Estimated by a model fitted to DFT

Compound  Functional  Remark  Work of separation [J/m^2]
R-3c NdAlO3(0001) on R-3c LaAlO3(0001)  ML-estimated r²SCAN+rVV10  -  3.16
rock-salt MgO(100) deposited on orthorhombic BaZnF₄(010)  ML-estimated r²SCAN+rVV10  -  0.43
Pm-3m BaNbO3(100) on Fm-3m CsF(100)  ML-estimated r²SCAN+rVV10  this method failed a lab check: work of separation  1.69
orthorhombic YSi(010) deposited on cubic YB₆(110)  ML-estimated r²SCAN+rVV10  -  2.98
cubic HfRu(110) deposited on orthorhombic BaTiO₃(010)  ML-estimated r²SCAN+rVV10  this method failed a lab check: work of separation  2.26
rhombohedral Ba₂BiSbO₆(10-14) deposited on tetragonal Bi₂O₂Se(103)  ML-estimated r²SCAN+rVV10  -  0.8
rhombohedral NiS(10-11) deposited on hexagonal Zr(10-10)  ML-estimated r²SCAN+rVV10  -  4.3
fluorite-type NiSi₂(111) deposited on hexagonal Zr₅Ge₃(10-10)  ML-estimated r²SCAN+rVV10  -  3.4
trigonal PtS₂(0001) deposited on cubic BaZrO₃(100)  ML-estimated r²SCAN+rVV10  -  0.52
cubic YSe(100) deposited on hexagonal MnAs(10-10)  ML-estimated r²SCAN+rVV10  -  1.2
hcp Lu(0001) deposited on CsCl-type NdHg(110)  ML-estimated r²SCAN+rVV10  -  2.27
cubic LaTe(100) deposited on hexagonal MoC(10-10)  ML-estimated r²SCAN+rVV10  -  2.49
Cmcm YGe3(010) on Fm-3m KI(100)  ML-estimated r²SCAN+rVV10  this method failed a lab check: work of separation  0.38
Pm-3n Mo3Si(111) on R-3m SrNiF6(11-20)  ML-estimated r²SCAN+rVV10  this method failed a lab check: work of separation  3.79
film of Ir(111) on AlPO₄(10−12)  ML-estimated r²SCAN+rVV10  this method failed a lab check: a work of adhesion's change between two substrates  0.83
cubic PdCu₃(100) deposited on tetragonal Ti₅Te₄(110)  ML-estimated r²SCAN+rVV10  -  1.77
film of Ta(110) on Mo₂N(100)  ML-estimated r²SCAN+rVV10  this method has passed no lab check, and failed one on pairs that react  4.45
monoclinic Nb₂Se(001) deposited on trigonal CaIr₂P₂(10-10)  ML-estimated r²SCAN+rVV10  this method failed a lab check: work of separation  1.56
orthorhombic GeS(001) deposited on tetragonal ZnGa₂Se₄(100)  ML-estimated r²SCAN+rVV10  -  0.25
hexagonal WC(10-10) deposited on trigonal Ac₂O₃(0001)  ML-estimated r²SCAN+rVV10  this method failed a lab check: work of separation  1.87
R-3m Y2C(10-14) on Im-3m Li(110)  ML-estimated r²SCAN+rVV10  -  1.07
film of Mg(0001) on BaO-terminated BaZrO₃(001)  ML-estimated r²SCAN+rVV10  this method failed a lab check: a work of adhesion's change between two substrates  0.6
fcc Cu(110) deposited on rhombohedral BaGeF₆(01-12)  ML-estimated r²SCAN+rVV10  this method failed a lab check: work of separation  0.6
film of Os(0001) on YTaO₄(−111)  ML-estimated r²SCAN+rVV10  this method failed a lab check: a work of adhesion's change between two substrates  1.4
D03 LaMg₃(100) deposited on orthorhombic Pb₂OClF(010)  ML-estimated r²SCAN+rVV10  this method failed a lab check: work of separation  0.61
cubic BaNbO₃(100) deposited on antiperovskite Ti₃AlN(100)  ML-estimated r²SCAN+rVV10  -  3.77
Pnma PtSi(011) on Pm-3m MgPd(100)  ML-estimated r²SCAN+rVV10  -  3.08
fcc Au(100) deposited on loellingite FeAs₂(010)  ML-estimated r²SCAN+rVV10  this method failed a lab check: work of separation  1.78
I4/mmm WSi2(101) on I4/mcm Zr2Si(211)  ML-estimated r²SCAN+rVV10  -  3.68
orthorhombic Pb₃O₄(110) deposited on zinc-blende ZnTe(110)  ML-estimated r²SCAN+rVV10  -  0.32
hexagonal MoC(11-20) deposited on SiO₂(001) [P4₁2₁2]  ML-estimated r²SCAN+rVV10  this method failed a lab check: work of separation  2.1
fcc Pb(111) deposited on cubic C(111)  ML-estimated r²SCAN+rVV10  this method failed a lab check: work of separation  2.43